## R-3m Bi2Te3(0001) grown on Pmn2_1 Ag3PS4(010)
ML-r2SCAN+rVV10 results
remark: this method failed a lab check
work of separation (WoS): 0.29 J/m2

## R-3m Bi(01-12) grown on Fm-3m PoO2(111)
ML-r2SCAN+rVV10 results
remark: this method failed a lab check
work of separation (WoS): 0.42 J/m2

## Fm-3m LiBr(110) grown on Pc Ag2ZnSiS4(010)
ML-r2SCAN+rVV10 results
remark: this method failed a lab check
work of separation (WoS): 0.39 J/m2

## C2/m Nb2Se(001) on Fd-3m La2Zr2O7(110)
ML-r2SCAN+rVV10 results
remark: this method failed a lab check
work of separation (WoS): 0.77 J/m2

## Pnma Ca3SiO(110) grown on Fm-3m SrO(100)
ML-r2SCAN+rVV10 results
remark: this method failed a lab check
work of separation (WoS): 0.73 J/m2

## Pnma GdScO3(100) on P63/mmc MoS2(0001)
ML-r2SCAN+rVV10 results
remark: this method failed a lab check
work of separation (WoS): 0.43 J/m2

## Pnma LaYO3(001) grown on Imma Zn2SnO4(100) [spinel (110)]
ML-r2SCAN+rVV10 results
remark: this method failed a lab check
work of separation (WoS): 2.18 J/m2

## P63/mmc Ti3Al(10-10) on Amm2 BaTiO3(100), fit 2
ML-r2SCAN+rVV10 results
remark: this method failed a lab check
work of separation (WoS): 3.07 J/m2